# Output of a DFT surrogate for known or invented materials

compound & symmetry & theory & m*h,∥c [m₀] \\
\hline
RbSrBr3 & R-3 & ML-r2SCAN+rVV10 & 6.1 \\
BaSc2S4 & Cmcm & ML-r2SCAN & 0.68 \\
AlHgF4 & C2/c & ML-r2SCAN & 1.60 \\
PbEr2S4 & Pnma & ML-r2SCAN & 1.26 \\
BaSrSi2N4 & P2_1/c & ML-r2SCAN & 1.39 \\
Y3BeCoO7 & P6_3 & ML-r2SCAN & 3.6 \\
Fr2MnBr2Cl4 & I4/mmm & ML-r2SCAN+U+rVV10 & 1.64 \\
Rb4TeS & P4/mmm & ML-r2SCAN+rVV10 & 10.7 \\
MgZnNi6F16 & R-3m & ML-r2SCAN+U+rVV10 & 11.4 \\
CuInF6 & R-3 & ML-r2SCAN & 11.7 \\
SrCu(PO4)F & P212121 & ML-r2SCAN & 10.4 \\
Co3Ni2SbS6O18 & P-3 & ML-r2SCAN+U & 7.9 \\
Rb4ThPtBr6Cl6 & I4mm & ML-r2SCAN+rVV10 & 2.74 \\
RbSnAs & P63mc & ML-r2SCAN+rVV10 & 0.145 \\
Ca2YPaO6 & I4/m & ML-r2SCAN & 2.23 \\
YRbTeS & Cmm2 & ML-r2SCAN+rVV10 & 1.24 \\